Machine-learning estimates, not calculations

surrogate HSE06 run on theta-Al₂O₃ in C2/m, monoclinic, (Re_Al–Si_Al) defect complex (remark: shallow levels aren't counted) finished: transition level ε(+2/+1) measured from the VBM = 3.49 eV